# Learned estimates of DFT results for real and hypothetical materials

Mg2Co12P7 [P-6]; ML-r²SCAN; interband ε2 (1.25 eV): 31.9
Sn3Ge2B6Ir9 [P6/mmm]; ML-r²SCAN; interband ε2 (1.25 eV): 22.0